Formula  Symmetry  System  Functional  Remark  Result
W2Bi2O9  Pbcn  niobium-on-tungsten substitution, at the defect's most favorable μ limit  ML-r2SCAN with HSE06 band edges  further charges may be stable  formation energy (EF = Eg/2) 0.8 eV
ZnCrTeO6  P-31c  (0001) surface, from the bulk band edges  ML-r²SCAN  -  ionisation energy 6.9 eV
Sn2ZnMgAs4  I-4  -  ML-r²SCAN  -  G 29 GPa
trigonal Ti6O(10-11)/tetragonal GeO2(110)  -  -  ML-r2SCAN+rVV10  this method failed a lab check  work of separation 4.1 J/m2